Estimates, from a fitted model

For each compound: ML-estimated formation enthalpy [eV atom⁻¹]; ML-estimated Debye temperature [K]; ML-estimated atomic volume [Å³/atom]; ML-estimated Youngs modulus [GPa]
SmSbS3 = -1.31 246 24 60
Ge3Fe2S6 = -0.47 286 19.2 64
Ti2FePd = -0.41 350 14.6 146
Eu5Rh3 = -0.47 155 27 45.3
CdCS3 = -0.28 231 20 37.4
CdAg2 = -0.06 199 17.9 66
Ag2Sn = -0.03 190 19.4 62
MnFeSe2 = -0.58 197 22 45.8